Machine-learning estimates, not calculations

At the ML-r2SCAN level, Mn_i carrying total charge 0 in tetragonal ZrO2 shows a migration enthalpy of 1.63 eV.

According to ML-predicted HSE06, Cr_int in the +2 charge state in θ-Al2O3 has a migration energy of 0.73 eV.

According to surrogate HSE06, the 1NN complex of the N_S substitutional defect with a single S vacancy in bulk 2H-MoS2 has a binding energy of the complex formed via N_S(-1) + v_S(0) → N_S–v_S(-1) of 0.17 eV.

According to ML-HSE06, Sn replacing a Si atom beside Pd substituting for Si in diamond cubic Si (space group Fd-3m) (remark: shallow levels aren't counted) has a thermodynamic charge transition level (0/-1) from the valence band of 0.97 eV.

According to estimated HSE06, As on O's site next to Mg on Y's site in bixbyite Y2O3 has a binding energy of the +4 complex of 3.31 eV.

At the ML-predicted HSE06 level, substitutional Re on the Ga sublattice beside In in place of one Ga atom in ZB GaAs shows a binding energy for all-neutral constituents of 0.08 eV.

At the estimated HSE06 level, a complex of a missing In atom and the In vacancy in CuAu-type InGaAs2 (an ordered alloy) (remark: shallow levels aren't counted) shows a transition level above valence band (0/-1) of 0.24 eV.

At the ML-r2SCAN level, Sb migration by the vacancy mechanism in CoSi2 (space group Fm-3m) (fluorite-type, on Si's site, paired with a vacancy of Si) shows a kinetic barrier to long-range diffusion of 2.07 eV.

According to estimated r2SCAN, N(i) in bcc Nb has a migration barrier of 1.29 eV.

At the ML-estimated HSE06 level, calcium hopping via vacancies in BAs (space group F-43m) (zinc-blende, on B's site, paired with a vacancy of B, charge -2) shows a migration barrier of 3.84 eV.

At the ML-predicted HSE06 level, the nearest-neighbour configuration of In at a site normally held by Ge and the O_Ge substitutional defect in diamond-cubic Ge (space group Fd-3m) (remark: shallow levels aren't counted) shows a 0/-1 thermodynamic level (from VBM) of 0.57 eV.

At the ML-HSE06 level, the Hf_Zn-Sc_Zn complex in wurtzite ZnO shows a stabilization energy of the pair in Hf_Zn(+2) + Sc_Zn(+1) → Hf_Zn–Sc_Zn(+3) of -0.84 eV.

At the ML-estimated HSE06 level, molybdenum at a titanium site beside a Mg_Ti substitution in anatase TiO2 shows an energy released by the reaction Mg_Ti(-2) + Mo_Ti(0) → Mg_Ti–Mo_Ti(-2) of 0.02 eV.

At the estimated HSE06 level, Be substituting for In and substitutional Si on the In site on neighbouring sites in bixbyite In2O3 (space group Ia-3) shows a neutral complex dissociation energy of 2.1 eV.

At the estimated HSE06 level, C on P's site next to interstitial Co in zinc-blende GaP shows a defect-pair binding energy for C_P(-1) + Co_i(0) → C_P–Co_i(-1) of 0.34 eV.

According to ML-estimated HSE06, Sn substituting for Al and a single Ga atom replacing Al on neighbouring sites in wurtzite AlN has a binding energy of the -1 complex of 0.06 eV.